Formula	Theory	Remark	Electron barrier [eV]
Fm-3m Au(111) on C2/c CaGa4O7(110)	ML-r2SCAN+rVV10 with HSE06 band edges	this method failed a lab check	1.93
rock-salt PbPo(100) covered by orthorhombic Pd₂B(110)	ML-r2SCAN+rVV10 with HSE06 band edges	this method failed a lab check	-0.20
I41/amd WB(001) on Fm-3m CaS(100), fit 2	ML-r2SCAN+rVV10 with HSE06 band edges	this method failed a lab check	1.13
cubic AlAs(110) covered by orthorhombic TiSi(210)	ML-r2SCAN+rVV10 with HSE06 band edges	this method failed a lab check	0.77
tetragonal InGaSb₂(001) [zincblende (100)] covered by cubic YMg(100)	ML-r2SCAN+rVV10 with HSE06 band edges	this method failed a lab check	-0.03
cubic ZnTe(110) covered by cubic ZrIr₃(111)	ML-r2SCAN+rVV10 with HSE06 band edges	this method failed a lab check	0.84
cubic LaN(100) covered by monoclinic MoO₂(101̄)	ML-r2SCAN+rVV10 with HSE06 band edges	this method failed a lab check	0.31
orthorhombic Bi₂MoO₆(110) covered by hexagonal Mg(0001)	ML-r2SCAN+rVV10 with HSE06 band edges	this method failed a lab check	-0.02
rhombohedral Ga₂O₃(011̄2) covered by cubic Nb₃Sn(100)	ML-r2SCAN+rVV10 with HSE06 band edges	this method failed a lab check	0.71
cubic CaO(100) covered by C49 ZrSi₂(010)	ML-r2SCAN+rVV10 with HSE06 band edges	this method failed a lab check	1.30
Fm-3m NiSi2(110) on R-3m GaGeTe(0001)	ML-r2SCAN+rVV10 with HSE06 band edges	this method failed a lab check	0.54
Pnnm PtGe2(110) on Ia-3 Sc2O3(110)	ML-r2SCAN+rVV10 with HSE06 band edges	this method failed a lab check	1.98
rhombohedral GeSb₂Te₄(0001) covered by tetragonal MoSi₂(001)	ML-r2SCAN+rVV10 with HSE06 band edges	this method failed a lab check	-0.05
monoclinic Sr₂TiO₄(001) covered by cubic TiN(100)	ML-r2SCAN+rVV10 with HSE06 band edges	this method failed a lab check	1.60
hexagonal SrCuAs(112̄0) covered by H-phase Ti₂AlN(0001), lattice match 3	ML-r2SCAN+rVV10 with HSE06 band edges	this method failed a lab check	0.28
cubic AlP(110) covered by cubic Pd₃Sn(100)	ML-r2SCAN+rVV10 with HSE06 band edges	this method failed a lab check	0.88
P63/mmc Hf(10-10) on P42/mnm TiO2(100)	ML-r2SCAN+rVV10 with HSE06 band edges	this method failed a lab check	0.39
I4/mmm In(101) on P42/mnm SnO2(101)	ML-r2SCAN+rVV10 with HSE06 band edges	this method failed a lab check	-0.18
B1 KF(100) covered by cubic Laves phase MgCu₂(100), lattice match 2	ML-r2SCAN+rVV10 with HSE06 band edges	this method failed a lab check	1.72
β-BaO₂H₂(001) covered by cubic ScAl₃(111)	ML-r2SCAN+rVV10 with HSE06 band edges	this method failed a lab check	2.39
cubic C(110) covered by rhombohedral HgIn(112̄0)	ML-r2SCAN+rVV10 with HSE06 band edges	this method failed a lab check	4.13
rhombohedral MoS₂(0001) covered by FeB-type TiB(101)	ML-r2SCAN+rVV10 with HSE06 band edges	this method failed a lab check	0.59
P42/n Zr3Si(100) on F-43m ZnS(110)	ML-r2SCAN+rVV10 with HSE06 band edges	this method failed a lab check	1.18
cubic BaS(100) covered by cubic HoTl(110)	ML-r2SCAN+rVV10 with HSE06 band edges	this method failed a lab check; 4f levels left out	0.12